The numbers that follow are not calculations or measurements: all are machine-learned estimates of what the specified method would give. Some random noise has been added.

Question: For the CoSi2/Si(111) heterointerface hosting nitrogen at an interstitial site (remark: an idealized interface), what is the interface segregation energy (lowest-energy interface site minus semiconductor bulk site) in ML-r2SCAN? Answer: -1.40 eV.
Estimated segregation energy for the Rh/Ge(100) heterointerface hosting the H_i defect (remark: an idealized interface) (ML-r2SCAN): -1.5 eV.
The short answer is that the ML-r2SCAN segregation energy (dopant energy at the best interface site minus that inside the semiconductor) for tin on the Si sublattice at the SiGe(100) face beneath a layer of Pd3Pb (remark: an idealized interface) is about -0.2 eV.
In ML-r2SCAN, the segregation energy (final minus initial energy as the dopant leaves the semiconductor interior for the best interface site) associated with the indium-on-Si substitution at the interface between Mo2C (ζ-Fe2N type) and SiGe(100) (remark: an idealized interface) is -0.88 eV.
Note that the ML-r2SCAN segregation energy (best interface site versus semiconductor bulk, negative values favour pile-up) for an extra fluorine atom between lattice sites at the boundary between Si(100) and a film of BaGe6 (relaxed from COD 4341768) (remark: an idealized interface) is -3.1 eV.
The ML-r2SCAN value of the segregation energy (negative when the best interface site is more stable than a site inside the semiconductor) for the Pd_i defect sitting between the a-TiO2 film and the Ge(100) surface (remark: an idealized interface; a learned potential made the glass) is -0.67 eV.
